Estimated by a model fitted to DFT

The Li_i-Ni_i pair in monoclinic HfO2 was studied in surrogate HSE06 (remark: shallow levels aren't counted), where its distance of the +2/+1 level below the conduction band equals 2.71 eV.
K on C moving with a neighbouring V_C in charge state -3 in 4H-SiC was studied in ML-estimated HSE06, where its kinetic barrier to long-range diffusion equals 4.12 eV.